Estimates, from a fitted model

Columns: ML-estimated longitudinal sound speed [km·s⁻¹]; ML-estimated Young's modulus E [GPa]; ML-estimated atomic volume [Å^3]; ML-estimated T_m [K]
PF2 [Fd-3m, no. 227]: 2.89 13.1 17.48 274
ZrRh2 [Fd-3m, no. 227]: 5.5 235 16.01 2007
Rb1.96Cs0.04O: 3.05 24.6 26.0 863
Zn7Si3P2N12: 8.1 257 10.57 1797
La2Cu5: 3.59 57 19.26 1050
Zn3Cr2(SiO4)3: 7.7 221 10.00 1869
BaEu2CoO5: 4.96 137 14.16 1916
Ba0.01Ca0.99Co1.085Ni0.785As2: 4.60 101 16.87 1317
MgCu2SnSe4: 4.11 56 23.8 1113
Sb0.9Zr0.896Ti0.224Ir0.98: 4.76 183 20.1 2047
Cu0.2K0.8Bi2: 2.37 28.1 33.9 670
Mg2Ge0.49Sn0.45Si0.05Bi0.01: 5.4 87 23.6 1191
Rb3Sr2ZnAsP2: 3.55 36.5 31.8 1184
Tb0.2Gd0.8: 2.89 54 32.7 1433
CCe: 4.52 103 18.91 2133
Zn0.01Be0.99: 12.6 302 8.20 1639
Ga0.02Ge0.98Se3Cu2: 3.69 58 21.7 976
RbNi2Se3: 3.01 33.4 24.0 1108
VPb2: 2.82 67 22.9 958
Rb4CeBrCl6: 3.10 21.8 35.8 953
La3Dy4Cl3O9: 4.87 116 17.00 2057
TmHfRuAu3: 3.76 147 18.27 1713
BaSbS3: 3.44 40.7 27.5 1080
I2O7: 3.76 58 14.39 465
Na0.9K0.1Cl: 4.45 33.6 23.3 981
zinc indate (ZnIn2O4): 6.0 168 12.57 2098
YDy3S6: 4.84 93 22.4 1868
CoSnS: 5.3 162 16.60 1203
Sc0.33In0.67N [P63mc]: 6.2 158 14.39 1862
Eu2CdSb2: 3.27 60 31.0 1366
Zn0.74Fe0.18Ni0.08Al1.8905Gd0.0995O4: 8.4 255 9.72 1978